Estimated by a model fitted to DFT

bulk 2H-WSe2, Al replacing a W atom paired with O substituting for Se / ML-predicted HSE06 (remark: shallow levels aren't counted) / thermodynamic -1/-2 level above the valence band: 0.61 eV
4H-SiC in P63mc, Cl_C-Mn_C pair / ML-HSE06 (remark: shallow levels aren't counted) / transition level above valence band (+4/+3): 0.33 eV
wurtzite BeO, Fe_Be–V_Be complex in charge state -3 / estimated r2SCAN / migration barrier: 1.95 eV
cuprite Cu2O, Mg on Cu's site next to Ti on Cu's site / ML-estimated HSE06 (remark: shallow levels aren't counted) / +1/0 level, VBM-referenced: 1.3 eV
zircon-type HfSiO4, substitutional La on the Hf site adjacent to an extra H atom between lattice sites / surrogate HSE06 (remark: shallow levels aren't counted) / transition level above valence band (+2/+1): 0.04 eV
monoclinic HfO2, Ag_Hf-C_i complex / ML-predicted HSE06 (remark: shallow levels aren't counted) / +1/-1 level, VBM-referenced: 3.45 eV
h-BN, Nb on the B site paired with interstitial Na / ML-predicted HSE06 / binding energy (positive if they attract) (Nb_B(+2) + Na_i(+1) → Nb_B–Na_i(+3)): -0.92 eV
α-quartz SiO2 in P3221, nearest-neighbour configuration of an interstitial H atom and Be on the Si sublattice / ML-estimated HSE06 / binding energy (positive if they attract) (Be_Si(-1) + H_i(+1) → Be_Si–H_i(0)): 2.51 eV
anatase TiO2 in I41/amd, selenium in place of one oxygen atom next to a Sn_Ti substitution / ML-predicted HSE06 / Fermi-level-dependent binding energy at mid-gap: 0.01 eV
Sc2O3 in Ia-3, vacancy-assisted C on O sites (with V_O) with charge +2, bixbyite / surrogate r2SCAN / migration barrier: 1.82 eV
zinc-blende SiGe, Mn_Ge-Zn_Ge pair, an ordered alloy / ML-predicted HSE06 (remark: shallow levels aren't counted) / (-1/-2) level measured from the valence band maximum: 0.8 eV
MgO in Fm-3m, Cu atom occupying a Mg site paired with a F atom at an interstitial site / ML-estimated HSE06 (remark: shallow levels aren't counted) / transition level above valence band (0/-1): 1.74 eV
zinc-blende ZnTe, diffusing Ge interstitials with charge +2 / ML-estimated r2SCAN / activation energy for migration: 0.89 eV
diamond-cubic Ge in Fd-3m, complex of In at a Ge site and substitutional Mg on the Ge sublattice / ML-predicted HSE06 (remark: shallow levels aren't counted) / ε(-2/-3) above the valence band maximum: 0.68 eV
AlAs in F-43m, interstitial germanium diffusion, zinc-blende, charge 0 / ML-predicted r2SCAN / hopping barrier for long-range diffusion: 0.78 eV
silicon, first-neighbour pair formed by Cr at a site normally held by Si and interstitial Mn / estimated HSE06 (remark: shallow levels aren't counted) / +1/0 ionization level above the VBM: 1.03 eV